Surrogate-model predictions

ML-predicted HSE06 gives a pair made of a lithium-for-aluminum substitution and a germanium-for-aluminum substitution in α-aluminum(III) oxide (space group R-3c, no. 167) (remark: shallow levels aren't counted) a transition level above valence band (-1/-3) of 6.52 eV.
surrogate HSE06 gives a pair made of a molybdenum-for-gallium substitution and a hafnium-for-gallium substitution in wurtzite gallium mononitride (space group P6_3mc, no. 186) a binding energy (positive if they attract) (Fermi level at mid-gap) of -0.22 eV.
surrogate r2SCAN predicts that interstitial iron (Fe_i) diffusion in tetragonal tin(IV) oxide (space group P4_2/mnm, no. 136) (rutile, q = +2) has a migration barrier of 0.64 eV.
ML-predicted r2SCAN predicts that interstitial cobalt (Co_i) diffusion in hexagonal carborundum (space group P6_3mc, no. 186) (4H, q = 0) has a migration barrier of 1.58 eV.
ML-estimated HSE06 predicts that a pair made of a zinc-for-germanium substitution and an aluminum-for-germanium substitution in rutile germanium(IV) oxide has a binding energy (positive if they attract) (Al_Ge(-1) + Zn_Ge(-2) → Al_Ge–Zn_Ge(-3)) of -0.76 eV.
ML-estimated HSE06 gives a pair made of a fluorine interstitial defect and a copper interstitial defect in alpha-quartz silicon(IV) oxide a binding energy (positive if they attract) (between neutral defects) of 5.87 eV.
ML-predicted HSE06 predicts that a pair made of a potassium interstitial defect and a chromium interstitial defect in cubic diindium trioxide (remark: shallow levels aren't counted) has a transition level above valence band (+4/+3) of 1 eV.
surrogate HSE06 predicts that Na on Ga's site next to Zn on Ga's site in InGaZnO4 (space group P2/m) (an ordered alloy) has a binding energy (positive if they attract) (between neutral defects) of 0.48 eV.
estimated HSE06 predicts that a pair made of a tungsten-for-hafnium substitution and a beryllium-for-hafnium substitution in orthorhombic hafnium(IV) oxide (space group Pca2_1, no. 29) (remark: shallow levels aren't counted) has a transition level above valence band (-6/-8) of 5.99 eV.
ML-predicted r2SCAN predicts that C migration by the vacancy mechanism in GaAs (space group F-43m) (zinc-blende, on As's site, paired with a vacancy of As, charge 0) has a migration barrier of 2.59 eV.
ML-predicted HSE06 predicts that Ti on Si's site next to interstitial Li in beta-Si3N4 (space group P63/m) has a binding energy (positive if they attract) (Ti_Si(0) + Li_i(+1) → Ti_Si–Li_i(+1)) of 0.18 eV.
estimated HSE06 gives a pair made of a nitrogen-for-oxygen substitution and a barium-for-zirconium substitution in monoclinic zirconium(IV) oxide a binding energy (positive if they attract) (Ba_Zr(-2) + N_O(-1) → Ba_Zr–N_O(-3)) of -0.72 eV.
ML-estimated HSE06 gives Ge on Be's site next to interstitial Li in wurtzite BeO (space group P63mc) a binding energy (positive if they attract) (between neutral defects) of 1.8 eV.
ML-predicted HSE06 predicts that a pair made of a hafnium-for-indium substitution and a silver-for-indium substitution in CuAu-I ordered InGaAs2 (space group P-4m2, no. 115) (an ordered alloy) has a binding energy (positive if they attract) (Ag_In(-1) + Hf_In(+1) → Ag_In–Hf_In(0)) of 0.32 eV.
ML-HSE06 predicts that a pair made of a nickel-for-tungsten substitution and a sodium-for-tungsten substitution in 2H-tungsten(IV) selenide (remark: shallow levels aren't counted) has a transition level above valence band (-2/-3) of 1.22 eV.
surrogate HSE06 gives P on Zr's site next to Sr on Hf's site in HfZrO4 (space group Pc) (an ordered alloy) (remark: shallow levels aren't counted) a transition level below conduction band (-1/-3) of 0.87 eV.